Ti2TcOs in Fm-3m, (111) surface / ML-r²SCAN / surface energy γ 3.17 J m-2
F4HfO8SnY4 (2 0 -1) in C2 / ML-r2SCAN+rVV10 / surface energy γ 1.15 J m-2
K2CH2 in C2, (201) surface / ML-r2SCAN+rVV10 / surface energy γ 0.16 J m-2
Al72AuLa23 (20-21) in P-6m2 / ML-r²SCAN / surface energy γ 1.11 J m-2